A fitted model's guesses for possibly hypothetical materials (not simulated directly):

When a neutral Se vacancy in ZnB2Se4 (I-4) (Se-rich) is calculated with ML-r²SCAN+rVV10, the E_f is 3.31 eV.

We ran ML-r²SCAN on a neutral Mg-site vacancy (V_{Mg}) in BaMg7O64Zn56 (Cm) (Mg-rich) and found that its E_f is 8.35 eV.

When a neutral Sn-site vacancy (V_{Sn}) in BaIn2Sn2 (P4/nmm) (Sn-rich) is calculated with ML-r²SCAN, the E_f is 0.35 eV.

When a neutral N-site vacancy (V_{N}) in BaHf4N6 (Cmmm) (N-rich) is calculated with ML-r²SCAN, the E_f is 3.03 eV.

When a neutral Ga-site vacancy (V_{Ga}) in Ba3Ga2Pt4Si2 (P3m1) (Ga-rich) is calculated with ML-r²SCAN, the E_f is 1.60 eV.

When a neutral N-site vacancy (V_{N}) in Be7N6Si (Pmm2) (N-rich) is calculated with ML-r²SCAN, the E_f is 5.55 eV.

We ran ML-r²SCAN on a neutral Ag-site vacancy (V_{Ag}) in AgCo2Hg2La8Ni5 (P1) (Ag-rich) and found that its E_f is 0.61 eV.

When a neutral Ga-site vacancy (V_{Ga}) in Y3Ga5O12 garnet (Ga-rich) is calculated with ML-r²SCAN, the E_f is 9.13 eV.

We ran ML-r²SCAN on a neutral Ni-site vacancy (V_{Ni}) in FeNi5 (I4/mcm) (Ni-rich) and found that its E_f is 1.61 eV.

When a neutral Y-site vacancy (V_{Y}) in Ag5Ba2Se6Y (C2/m) (Y-rich) is calculated with ML-r²SCAN, the E_f is 7.33 eV.

When a neutral Pt-site vacancy (V_{Pt}) in Pd2PtSbSn2 (P6_3/mmc) (Pt-rich) is calculated with ML-r²SCAN+rVV10, the E_f is 1.49 eV.

We ran ML-r²SCAN+rVV10 on a neutral Mn-site vacancy (V_{Mn}) in CaMg2MnS4 (I4/mmm) (Mn-rich) and found that its E_f is 2.66 eV.

We ran ML-r²SCAN on a neutral N-site vacancy (V_{N}) in Mo5N3Zr3 (P4/mmm) (N-rich) and found that its E_f is 3.11 eV.

We ran ML-r²SCAN on a neutral Ga-site vacancy (V_{Ga}) in Fe2Ga2Ge (P-3m1) (Ga-rich) and found that its E_f is 1.29 eV.

When a neutral Zn-site vacancy (V_{Zn}) in AlSnZn (F-43m) (Zn-rich) is calculated with ML-r²SCAN, the E_f is -0.32 eV.

When a neutral S vacancy in CdMn3S4 (P-43m) (S-rich) is calculated with ML-r²SCAN+rVV10, the E_f is 3.71 eV.

When a neutral Sr vacancy in SrTiO3 (Amm2) (Sr-rich) is calculated with ML-r²SCAN, the E_f is 9.55 eV.

When a neutral Zn vacancy in Ag2ZnO4 (Fd-3m) (Zn-rich) is calculated with ML-r²SCAN, the E_f is 5.75 eV.

We ran ML-r²SCAN on a neutral Pd-site vacancy (V_{Pd}) in Ba6PdSr2 (C2/m) (Pd-rich) and found that its E_f is 1.35 eV.

When a neutral O-site vacancy (V_{O}) in Ba3Ga4O9 (P-1) (O-rich) is calculated with ML-r²SCAN, the E_f is 4.10 eV.

We ran ML-r²SCAN on a neutral O-site vacancy (V_{O}) in Al2O9Sc4 (P2_1/c) (O-rich) and found that its E_f is 6.50 eV.

We ran ML-r²SCAN+rVV10 on a neutral As-site vacancy (V_{As}) in As2OSr4 (I4/mmm) (As-rich) and found that its E_f is 4.26 eV.

We ran ML-r²SCAN on a neutral Fe-site vacancy (V_{Fe}) in BeFe3Ta2 (P6_3/mmc) (Fe-rich) and found that its E_f is 2.73 eV.

We ran ML-r²SCAN+U on a neutral O-site vacancy (V_{O}) in O9ReSm2TiW (C2) (O-rich) and found that its E_f is 5.16 eV.

We ran ML-r²SCAN on a neutral Hg-site vacancy (V_{Hg}) in BeHgSb4Sn2 (I-4) (Hg-rich) and found that its E_f is 1.06 eV.

When a neutral Mn-site vacancy (V_{Mn}) in Bi2CaMn2Sb (R3m) (Mn-rich) is calculated with ML-r²SCAN, the E_f is 0.36 eV.

When a neutral Sc vacancy in (NF4)(ScF4) (Pbcm) (Sc-rich) is calculated with ML-r²SCAN+rVV10, the E_f is 16.49 eV.

When a neutral Te-site vacancy (V_{Te}) in NaSnTe (P-3m1) (Te-rich) is calculated with ML-r²SCAN, the E_f is 1.84 eV.

When a neutral Ge vacancy in Nb5Ge4 (P41212) (Ge-rich) is calculated with ML-r²SCAN, the E_f is 1.68 eV.

When a neutral P-site vacancy (V_{P}) in Au2EuIn25P14Pt28 (C2/m) (P-rich) is calculated with ML-r²SCAN, the E_f is 1.62 eV.

We ran ML-r²SCAN on a neutral La-site vacancy (V_{La}) in AgLa3O5 (I4_132) (La-rich) and found that its E_f is 10.83 eV.

When a neutral Ba-site vacancy (V_{Ba}) in AuBa2Mg (R3m) (Ba-rich) is calculated with ML-r²SCAN, the E_f is 1.51 eV.